# ML estimates for possibly hypothetical materials (not first-principles results)

- Ac2VO4(AsO4) (space group P1), (20-1) surface plane: an ML model of the study of adsorption in HSE06 (starting from r2SCAN's structures) adsorption energy of H by HSE06 -0.20 eV
- β-Al1.5In0.5O3/β-In0.25Ga1.75O3 heterojunction grown on β-Al0.25Ga1.75O3(010): an ML model of a dielectric-dependent hybrid+SOC (remark: this method failed a lab check) hole barrier from the first layer into the second -0.19 eV
- Ta8Nb (space group R-3), (2-1-13) surface plane: ML-DFT-r2SCAN surface energy 2.58 J/m²
- Cd(10-10)/ML MoSi2N4: ML-r2SCAN+rVV10 with HSE06 band edges (remark: this method failed a lab check) electron barrier 0.32 eV
- a-Ge29Te42Se29: ML-DFT-r2SCAN (remark: a learned potential made the glass) static dielectric constant 16.6
- Na2SnCl6 (space group Fm-3m), (331) surface plane, from the bulk band edges: ML-DFT-HSE06 ionization energy 8.56 eV
- ZnLi2TeS3 (space group C2): ML-r2SCAN and r2SCAN+rVV10 static dielectric constant 10.9
- CuAsSe2 (space group I-42d), Cu diffusing interstitially, ion charge: 1, path: the easiest: ML-HSE06 on a learned potential's paths migration barrier 0.18 eV
- GeSe2 (space group Fdd2), Br substitutional on Se: an ML model of the study of a defect (r2SCAN+rVV10, against HSE06's band edges) (remark: further charges may be stable) defect's formation energy in mid-gap, under the growth that favours it 1.07 eV
- Cr2ScO6 (space group P42/mnm): ML-r2SCAN+U shear modulus 98 GPa
- In0.375Al0.1875Ga0.4375As/In0.6875Al0.3125As heterojunction grown on InP(001): ML-HSE06+SOC (remark: this method failed a lab check) hole barrier from the first layer into the second 0.05 eV
- K2LaYMgTe5 (space group P2/m): ML-DFT-HSE06 predicted band gap 1.99 eV
- NaSr2InTe4 (space group I-42m), neutral Na vacancy defect, sodium-rich environment: ML-r2SCAN+rVV10 formation energy 2.48 eV
- amorphous 56.7HfO2-32.2BaO-11.1La2O3 (mol%): ML-r2SCAN+rVV10 (remark: a learned potential made the glass) Young's modulus 79 GPa
- K4MgPS3 (space group P-1), (21-1) surface plane: ML-DFT-r2SCAN surface energy 0.29 J/m²
- Sc(0001) bonded to SrF2(110): ML-r2SCAN+rVV10 with HSE06 band edges electron barrier 1.79 eV
- CaZn3As3 (space group P63/mmc): ML-DFT-r2SCAN plasma frequency 2.73 eV
- amorphous Cu57B25Hf18: ML-DFT-r2SCAN (remark: a learned potential made the glass) formation energy -0.12 eV/atom
- ZrB2 on diamond(001): ML-r2SCAN with HSE06 band edges (remark: this method failed a lab check) electron barrier 4.14 eV
- Mg2Au/GaN(000-1) contact: ML-DFT-r2SCAN interface energy 1.13 J/m²
- YAgTe2 (space group P3m1): ML-r2SCAN+rVV10 (remark: without LO-TO splitting) highest zone-center phonon 173 cm⁻¹
- Li2YbPuF8 (space group I-4): ML-DFT-r2SCAN predicted band gap 0.00 eV
- Y4N2Se2S (space group C2/m): ML-DFT-r2SCAN electronic permittivity 6.33
- Na2NiS2 (space group Ibam): ML-DFT-r2SCAN predicted band gap 0.82 eV